Estimates from a network trained on simulations for known or invented materials (not simulated directly):

ML-hybrid DFT (HSE06) run on YCuSe₂ (P2₁/c), fluorine substitutional on selenium (remark: further charges may be stable) finished: (0/1+) CTL above the VBM = 1.73 eV
ML-r²SCAN with HSE06 band edges run on ordered ZnTe₀.₈₇₅S₀.₁₂₅ (F4̄3m), tellurium-on-zinc antisite defect (remark: further charges may be stable) finished: (0/1+) CTL above the VBM = 0.38 eV
ML-r²SCAN+rVV10 with HSE06 band edges run on Ag₃SbS₃ (P2₁2₁2₁), antimony interstitial (remark: further charges may be stable) finished: (0/1+) CTL above the VBM = 0.98 eV
ML-r²SCAN+rVV10 with HSE06 band edges run on ordered BaSe₀.₅S₀.₅ (R3̄m), fluorine substitutional on selenium (remark: further charges may be stable) finished: (0/1+) CTL above the VBM = 2.89 eV
ML-DD-RSH-CAM run on Y₃AgSiSe₇ (P6₃), vacant silver site (remark: further charges may be stable) finished: (0/1+) CTL above the VBM = 0.30 eV
ML-hybrid DFT (HSE06) run on YMnTeS (P2₁/c), yttrium-on-manganese antisite defect (remark: further charges may be stable) finished: (0/1+) CTL above the VBM = 1.13 eV
ML-hybrid DFT (HSE06) run on CdGeAs₂ (I4̄2d), arsenic-on-germanium antisite defect (remark: further charges may be stable) finished: (0/1+) CTL above the VBM = 0.52 eV
ML-DD-RSH-CAM run on Au₂(Se₂O₅)(SeO₃)₂ (C2/c), fluorine substitutional on oxygen (remark: further charges may be stable) finished: (0/1+) CTL above the VBM = 2.65 eV
ML-r²SCAN+rVV10 with HSE06 band edges run on CdInPSe (R3m), hydrogen in an interstitial position (remark: further charges may be stable) finished: (0/1+) CTL above the VBM = 1.34 eV
ML-DD-RSH-CAM run on Ba₂MgPb₂O₇ (P4̄2₁m), vacant oxygen site (remark: further charges may be stable) finished: (0/1+) CTL above the VBM = 2.51 eV
ML-hybrid DFT (HSE06) run on Cs₂Te₃ (Cmc2₁), fluorine substitutional on tellurium (remark: further charges may be stable) finished: (0/1+) CTL above the VBM = 0.55 eV
ML-r²SCAN with HSE06 band edges run on BaTaF7 (Pa-3), Cl on F's site (remark: further charges may be stable) finished: (0/1+) CTL above the VBM = 2.13 eV
ML-r²SCAN with HSE06 band edges run on CaNiO₂ (R3̄m), chlorine substitutional on oxygen (remark: further charges may be stable) finished: (0/1+) CTL above the VBM = 4.09 eV
ML-hybrid DFT (HSE06) run on Cu2CdSnTeSe3 (Cm), In on Cd's site (remark: further charges may be stable) finished: (0/1+) CTL above the VBM = 0.60 eV
ML-hybrid DFT (HSE06) run on cubic HfW₂O₈, chlorine substitutional on oxygen (remark: further charges may be stable) finished: (0/1+) CTL above the VBM = 3.87 eV
ML-hybrid DFT (HSE06) run on ScTaO₄ (Pnc2), vanadium substitutional on scandium (remark: further charges may be stable) finished: (0/1+) CTL above the VBM = 2.58 eV
ML-r²SCAN with HSE06 band edges run on Ag₂GeS₃ (Cmc2₁), aluminum substitutional on germanium (remark: further charges may be stable) finished: (0/1+) CTL above the VBM = 0.04 eV
ML-hybrid DFT (HSE06) run on RbLiBeTe₂ (I4̄m2), rubidium-on-lithium antisite defect (remark: further charges may be stable) finished: (0/1+) CTL above the VBM = 0.17 eV
ML-r²SCAN with HSE06 band edges run on Li₇AsN₄ (P4₂/nmc), carbon substitutional on nitrogen (remark: further charges may be stable) finished: (0/1+) CTL above the VBM = 1.04 eV
ML-r²SCAN+rVV10 with HSE06 band edges run on PtS₂ (R3̄m), fluorine substitutional on sulfur (remark: further charges may be stable) finished: (0/1+) CTL above the VBM = 0.99 eV
ML-hybrid DFT (HSE06) run on Be₄ThN₄ (I4₁/amd), vacant beryllium site (remark: further charges may be stable) finished: (0/1+) CTL above the VBM = 0.59 eV
ML-r²SCAN+rVV10 with HSE06 band edges run on CdCr₃S₄ (Pmn2₁), cadmium interstitial (remark: further charges may be stable) finished: (0/1+) CTL above the VBM = 1.17 eV
ML-r²SCAN with HSE06 band edges run on SrSnO₃ (Pnma), boron substitutional on oxygen (remark: further charges may be stable) finished: (0/1+) CTL above the VBM = 3.11 eV
ML-DD-RSH-CAM run on Ba₃ZrSi₂O₉ (P2₁/c), sulfur substitutional on oxygen (remark: further charges may be stable) finished: (0/1+) CTL above the VBM = 2.27 eV